| crystal | method | remark | result |
|---|---|---|---|
| In0.125Al0.875As/InP on InP(001) | ML-HSE06 + spin-orbit coupling | this method failed a lab check | valence band lineup (In0.125Al0.875As measured from InP) 0.12 eV |
| Si0.75Ge0.25/Si0.6875Ge0.3125 on Si(001) | ML-HSE06 + spin-orbit coupling | this method failed a lab check | valence band lineup (Si0.75Ge0.25 measured from Si0.6875Ge0.3125) -0.07 eV |
| junction between Ge1−xSnx (x = 0.125) and InxGa1−xP (x = 0.4375), (110) orientation, at the in-plane lattice constant of Ge | ML-HSE06 + spin-orbit coupling | this method failed a lab check | valence band lineup (Ge0.875Sn0.125 measured from In0.4375Ga0.5625P) 1.27 eV |
| AlAs0.875Sb0.125/Al0.875Ga0.125As0.9375Sb0.0625 on In0.25Ga0.75Sb(001) | ML-HSE06 + spin-orbit coupling | this method failed a lab check | valence band lineup (AlAs0.875Sb0.125 measured from Al0.875Ga0.125As0.9375Sb0.0625) -0.02 eV |
| junction between AlAs1−xPx (x = 0.25) and AlAs1−xPx (x = 0.6875), (001) orientation, at the in-plane lattice constant of AlAs0.3125P0.6875 | ML-HSE06 + spin-orbit coupling | this method failed a lab check | valence band lineup (AlAs0.75P0.25 measured from AlAs0.3125P0.6875) 0.29 eV |
| GaAs0.25Sb0.75/GaSb on InAs0.875P0.125(001) | ML-HSE06 + spin-orbit coupling | this method failed a lab check | valence band lineup (GaAs0.25Sb0.75 measured from GaSb) -0.09 eV |
| junction between Si and AlAs1−xPx (x = 0.8125), (110) orientation, at the in-plane lattice constant of GaAs | ML-HSE06 + spin-orbit coupling | this method failed a lab check | valence band lineup (Si measured from AlAs0.1875P0.8125) 0.72 eV |
| junction between GaAs1−xSbx (x = 0.75) and InxAl1−xAs (x = 0.0625), (001) orientation, at the in-plane lattice constant of In0.3125Ga0.6875As | ML-HSE06 + spin-orbit coupling | this method failed a lab check | valence band lineup (GaAs0.25Sb0.75 measured from In0.0625Al0.9375As) 1.25 eV |
| Si0.28125Ge0.71875/Zn0.1875Mg0.8125S on Ge(001) | ML-HSE06 + spin-orbit coupling | this method failed a lab check | valence band lineup (Si0.28125Ge0.71875 measured from Zn0.1875Mg0.8125S) 2.39 eV |
| GaAs0.6875Sb0.3125/AlAs0.625P0.375 on AlAs0.625P0.375(001) | ML-HSE06 + spin-orbit coupling | this method failed a lab check | valence band lineup (GaAs0.6875Sb0.3125 measured from AlAs0.625P0.375) 1.30 eV |
| junction between InAs and ZnxCd1−xSe (x = 0.0625), (110) orientation, at the in-plane lattice constant of InAs | ML-HSE06 + spin-orbit coupling | this method failed a lab check | valence band lineup (InAs measured from Zn0.0625Cd0.9375Se) 0.81 eV |
| junction between InxGa1−xAs (x = 0.75) and In0.75Al0.125Ga0.125As0.875P0.125, (001) orientation, at the in-plane lattice constant of InP | ML-HSE06 + spin-orbit coupling | this method failed a lab check | valence band lineup (In0.75Ga0.25As measured from In0.75Al0.125Ga0.125As0.875P0.125) 0.13 eV |
| junction between Si1−xGex (x = 0.6875) and AlxGa1−xAs (x = 0.9375), (001) orientation, at the in-plane lattice constant of Si0.25Ge0.75 | ML-HSE06 + spin-orbit coupling | this method failed a lab check | valence band lineup (Si0.3125Ge0.6875 measured from Al0.9375Ga0.0625As) 0.87 eV |
| Cd0.0625Mg0.9375S/Ge on GaAs(001) | ML-HSE06 + spin-orbit coupling | this method failed a lab check | valence band lineup (Cd0.0625Mg0.9375S measured from Ge) -2.48 eV |
| junction between Zn0.125Cd0.875Se0.875Te0.125 and HgxCd1−xSe (x = 0.1875), (110) orientation, at the in-plane lattice constant of GaSb | ML-HSE06 + spin-orbit coupling | this method failed a lab check | valence band lineup (Zn0.125Cd0.875Se0.875Te0.125 measured from Hg0.1875Cd0.8125Se) 0.04 eV |
| junction between Ge1−xSnx (x = 0.125) and Hg0.3125Zn0.6875S0.6875Se0.3125, (001) orientation, at the in-plane lattice constant of GaAs | ML-HSE06 + spin-orbit coupling | this method failed a lab check | valence band lineup (Ge0.875Sn0.125 measured from Hg0.3125Zn0.6875S0.6875Se0.3125) 1.65 eV |
| In0.125Al0.875As0.0625Sb0.9375/In0.25Ga0.75As0.0625Sb0.9375 on GaSb(001) | ML-HSE06 + spin-orbit coupling | this method failed a lab check | valence band lineup (In0.125Al0.875As0.0625Sb0.9375 measured from In0.25Ga0.75As0.0625Sb0.9375) -0.42 eV |
| junction between In0.125Ga0.875As0.6875P0.3125 and Al0.625Ga0.375As0.8125Sb0.1875, (001) orientation, at the in-plane lattice constant of GaAs | ML-HSE06 + spin-orbit coupling | this method failed a lab check | valence band lineup (In0.125Ga0.875As0.6875P0.3125 measured from Al0.625Ga0.375As0.8125Sb0.1875) -0.11 eV |
| junction between ZnxCd1−xSe (x = 0.5625) and AlP, (001) orientation, at the in-plane lattice constant of ZnSe | ML-HSE06 + spin-orbit coupling | this method failed a lab check | valence band lineup (Zn0.5625Cd0.4375Se measured from AlP) 0.05 eV |
| Al0.8125Ga0.1875P/ZnS0.375Se0.625 on Si0.75Ge0.25(001) | ML-HSE06 + spin-orbit coupling | this method failed a lab check | valence band lineup (Al0.8125Ga0.1875P measured from ZnS0.375Se0.625) 0.22 eV |
| junction between Al0.9375Ga0.0625P0.75Sb0.25 and GaAs1−xPx (x = 0.75), (110) orientation, at the in-plane lattice constant of InP | ML-HSE06 + spin-orbit coupling | this method failed a lab check | valence band lineup (Al0.9375Ga0.0625P0.75Sb0.25 measured from GaAs0.25P0.75) -0.16 eV |
| junction between InxGa1−xSb (x = 0.0625) and In0.9375Al0.0625As0.875Sb0.125, (001) orientation, at the in-plane lattice constant of In0.3125Al0.6875As0.4375Sb0.5625 | ML-HSE06 + spin-orbit coupling | this method failed a lab check | valence band lineup (In0.0625Ga0.9375Sb measured from In0.9375Al0.0625As0.875Sb0.125) 0.53 eV |
| Zn0.1875Cd0.8125Se/In0.3125Al0.6875As0.5Sb0.5 on InP(001) | ML-HSE06 + spin-orbit coupling | this method failed a lab check | valence band lineup (Zn0.1875Cd0.8125Se measured from In0.3125Al0.6875As0.5Sb0.5) -1.07 eV |
| junction between Si1−xSnx (x = 0.03125) and Si1−xGex (x = 0.5), (001) orientation, at the in-plane lattice constant of Si0.5Ge0.5 | ML-HSE06 + spin-orbit coupling | this method failed a lab check | valence band lineup (Si0.96875Sn0.03125 measured from Si0.5Ge0.5) -0.23 eV |
| junction between InxGa1−xAs (x = 0.0625) and InP, (001) orientation, at the in-plane lattice constant of In0.375Al0.625As | ML-HSE06 + spin-orbit coupling | this method failed a lab check | valence band lineup (In0.0625Ga0.9375As measured from InP) 0.51 eV |
| junction between GaAs and MgS1−xSex (x = 0.9375), (001) orientation, at the in-plane lattice constant of InP | ML-HSE06 + spin-orbit coupling | this method failed a lab check | valence band lineup (GaAs measured from MgS0.0625Se0.9375) 1.96 eV |
| junction between Si1−xGex (x = 0.90625) and MgS, (110) orientation, at the in-plane lattice constant of Ge | ML-HSE06 + spin-orbit coupling | this method failed a lab check | valence band lineup (Si0.09375Ge0.90625 measured from MgS) 2.54 eV |
| junction between AlxGa1−xN (x = 0.375) and InxAl1−xN (x = 0.0625), (0001) orientation, at the in-plane lattice constant of Al0.3125In0.6875N | ML-HSE06 + spin-orbit coupling | this method failed a lab check | valence band lineup (Al0.375Ga0.625N measured from In0.0625Al0.9375N) 0.29 eV |
| Ge/Si0.78125Ge0.125Sn0.09375 on Ge(110) | ML-HSE06 + spin-orbit coupling | this method failed a lab check | valence band lineup (Ge measured from Si0.78125Ge0.125Sn0.09375) 0.39 eV |
| junction between ZnxCd1−xS (x = 0.5) and ZnS1−xTex (x = 0.5625), (001) orientation, at the in-plane lattice constant of GaAs | ML-HSE06 + spin-orbit coupling | this method failed a lab check | valence band lineup (Zn0.5Cd0.5S measured from ZnS0.4375Te0.5625) -1.28 eV |
| Si/In0.0625Al0.25Ga0.6875As0.75P0.25 on Si0.5625Ge0.4375(001) | ML-HSE06 + spin-orbit coupling | this method failed a lab check | valence band lineup (Si measured from In0.0625Al0.25Ga0.6875As0.75P0.25) -0.09 eV |
| In0.5Al0.4375Ga0.0625P/GaAs0.75P0.25 on AlP0.75Sb0.25(001) | ML-HSE06 + spin-orbit coupling | this method failed a lab check | valence band lineup (In0.5Al0.4375Ga0.0625P measured from GaAs0.75P0.25) -0.63 eV |